These calculated values have been blurred a little, so none is exact.

Note that the approximate HSE06 barrier to long-range migration in three dimensions for B diffusing interstitially in AlAs (F-43m, cubic, zinc-blende, q=+1) is about 0.6 eV.
The approximate HSE06 migration energy barrier along the [0 0 1] direction for F diffusing interstitially in O2Sn (P42/mnm, tetragonal, rutile, q=-1) is 0.09 eV.
The E_mig within the (0 0 1) plane for S diffusing interstitially in Se2W (P63/mmc, hexagonal, bulk 2H, q=0), according to approximate r2SCAN, is about 0.20 eV.
[approximate r2SCAN] The barrier to long-range migration in three dimensions for Ga migration by the interstitial mechanism in ZnSe (F-43m, zinc-blende, charge +1) is about 0.7 eV.
With the approximate r2SCAN functional, the barrier to long-range migration in three dimensions for Br diffusing interstitially in O2Ti (P42/mnm, tetragonal, rutile, q=-1) (remark: In r2SCAN another form that isn't compact lies up to 0.2 eV below the one that the barrier counts from; The lowest form's or the saddle's largest moves, in the smaller cell and then in HSE06, add up to over 0.8 Å, so HSE06's value is less sure) works out to 1.65 eV.
Here the barrier to long-range migration in three dimensions for H diffusing interstitially in AsGa (F-43m, cubic, zinc-blende, q=-1) is given by approximate r2SCAN as 0.97 eV.
